Surrogate-model predictions

wurtzite GaN (space group P63mc), S on N's site next to a vacancy of N; estimated HSE; binding energy of the complex for (S<sub>N</sub>–V<sub>N</sub>)<sup>0</sup> from S<sub>N</sub><sup>+</sup> + V<sub>N</sub><sup>-</sup> (positive if bound) 1.03 eV
monoclinic hafnium(IV) oxide, defect pair of a Hf-site vacancy and Ba on the Hf site (VHf–BaHf); ML-HSE; binding energy of the complex for neutral defects (positive if bound) 2.66 eV
β-Ga2O3 (space group C2/m), C on Ga's site next to interstitial Ni; ML-estimated HSE; binding energy of the complex for (C<sub>Ga</sub>–Ni<sub>i</sub>)<sup>2+</sup> from C<sub>Ga</sub><sup>+</sup> + Ni<sub>i</sub><sup>+</sup> (positive if bound) 0.63 eV
α-quartz SiO2 (space group P3221), Sb on Si's site next to interstitial Cr; estimated HSE; binding energy of the complex for E<sub>F</sub> at the CBM (positive if bound) 0.76 eV
m-zirconium(IV) oxide, defect pair of the O self-interstitial and Al on the Zr site (O<sub>i</sub>–Al<sub>Zr</sub>); ML-estimated HSE; binding energy of the complex for neutral defects (positive if bound) 1.16 eV
elemental silicon, defect pair of a vanadium interstitial and a N interstitial; estimated HSE; binding energy of the complex for E<sub>F</sub> at the VBM (positive if bound) 1.2 eV
aluminium nitride, defect pair of the N self-interstitial and Be on the Al site (N<sub>i</sub>–Be<sub>Al</sub>); ML-HSE; binding energy of the complex for neutral defects (positive if bound) 2.89 eV
4H-carborundum, defect pair of an O interstitial and Pt on the C site (O<sub>i</sub>–Pt<sub>C</sub>); ML-predicted HSE; binding energy of the complex for (Pt<sub>C</sub>–O<sub>i</sub>)<sup>2-</sup> from Pt<sub>C</sub><sup>0</sup> + O<sub>i</sub><sup>2-</sup> (positive if bound) 1.45 eV
α-Al2O3 (space group R-3c), Li on Al's site next to Si on Al's site; estimated HSE; binding energy of the complex for (Li<sub>Al</sub>–Si<sub>Al</sub>)<sup>2+</sup> from Li<sub>Al</sub><sup>+</sup> + Si<sub>Al</sub><sup>+</sup> (positive if bound) 0.09 eV
germanium, defect pair of a Na interstitial and a F interstitial (Na<sub>i</sub>–F<sub>i</sub>); surrogate HSE; binding energy of the complex for (F<sub>i</sub>–Na<sub>i</sub>)<sup>0</sup> from F<sub>i</sub><sup>-</sup> + Na<sub>i</sub><sup>+</sup> (positive if bound) 0.53 eV
rutile titanium(IV) oxide (space group P4<sub>2</sub>/mnm, No. 136), defect pair of a H interstitial and W on the Ti site (H<sub>i</sub>–W<sub>Ti</sub>); ML-estimated HSE; binding energy of the complex for (W<sub>Ti</sub>–H<sub>i</sub>)<sup>2+</sup> from W<sub>Ti</sub><sup>+</sup> + H<sub>i</sub><sup>+</sup> (positive if bound) 0 eV
cubic diamond (carbon), defect pair of a Ni interstitial and a H interstitial (Ni<sub>i</sub>–H<sub>i</sub>); estimated HSE; binding energy of the complex for (H<sub>i</sub>–Ni<sub>i</sub>)<sup>+</sup> from H<sub>i</sub><sup>0</sup> + Ni<sub>i</sub><sup>+</sup> (positive if bound) 1.19 eV